Values estimated by a neural network (not calculations).

| Compound | Theory | Mass density [g cm⁻³] |
|---|---|---|
| Ge0.44Sb0.15Te0.41 glass | an ML model of a learned potential | 5.53 |
| amorphous Ge71Ta29 oxynitride with 40% N | an ML model of a learned potential | 5.23 |
| As0.45Se0.55 glass | an ML model of a learned potential | 4.25 |
| amorphous Si24S76 | an ML model of a learned potential | 1.79 |
| amorphous Sb17Ge14Se58S11 | an ML model of a learned potential | 4.35 |
| amorphous Si67Pm33 oxide | an ML model of a learned potential | 3.56 |
| amorphous Y45As43Re12 oxynitride with 12% N | an ML model of a learned potential | 4.78 |
| Ga0.07Si0.4Te0.06S0.47 glass | an ML model of a learned potential | 2.38 |
| Ge0.35As0.06Se0.47S0.12 glass | an ML model of a learned potential | 4.08 |
| silicon tantalum scandium oxynitride glass (Ta/(Si+Ta+Sc) = 0.36, Sc/(Si+Ta+Sc) = 0.19, N/(N+O) = 0.23) | an ML model of a learned potential | 4.83 |
| Si0.52As0.09Sb0.39 glass | an ML model of a learned potential | 4.58 |
| tin strontium oxynitride glass (Sr/(Sn+Sr) = 0.03, N/(N+O) = 0.12) | an ML model of a learned potential | 4.84 |
| amorphous Ga20S80 | an ML model of a learned potential | 2.49 |
| Si0.48La0.36Ta0.16O1.9 glass | an ML model of a learned potential | 4.79 |
| amorphous Mg52Sb35Al13 oxide | an ML model of a learned potential | 3.89 |
| Ta0.51Al0.39Si0.1O2.06 glass | an ML model of a learned potential | 5.22 |
| Ga0.1Ge0.22As0.27S0.41 glass | an ML model of a learned potential | 3.75 |
| Ge0.24Te0.19Se0.57 glass | an ML model of a learned potential | 4.30 |
| amorphous Ge45As26Se16Te13 | an ML model of a learned potential | 4.92 |
| Ga0.12Si0.07As0.12Te0.07S0.62 glass | an ML model of a learned potential | 2.89 |
| Al0.38Mg0.3Ta0.27Si0.05O1.645 glass | an ML model of a learned potential | 4.75 |
| silicon magnesium strontium oxynitride glass (Mg/(Si+Mg+Sr) = 0.21, Sr/(Si+Mg+Sr) = 0.21, N/(N+O) = 0.21) | an ML model of a learned potential | 3.13 |
| amorphous As90Ti10 oxide | an ML model of a learned potential | 3.58 |
| As0.38Te0.44Se0.18 glass | an ML model of a learned potential | 5.09 |
| amorphous Si72Sc15Y13 oxynitride with 36% N | an ML model of a learned potential | 3.17 |
| Ga0.11Ge0.33Te0.56 glass | an ML model of a learned potential | 5.32 |
| Ge0.29As0.34Se0.29S0.08 glass | an ML model of a learned potential | 4.36 |
| amorphous Ge21As32Ga3Te20S24 | an ML model of a learned potential | 4.34 |
| Si0.54Mg0.23Al0.14Ti0.09O1.7 glass | an ML model of a learned potential | 2.52 |
| Ga0.03Ge0.07Si0.07Se0.83 glass | an ML model of a learned potential | 3.88 |
| Ga0.16Ge0.13S0.71 glass | an ML model of a learned potential | 2.64 |
| Sr0.55Si0.34Ta0.11O1.505 glass | an ML model of a learned potential | 4.35 |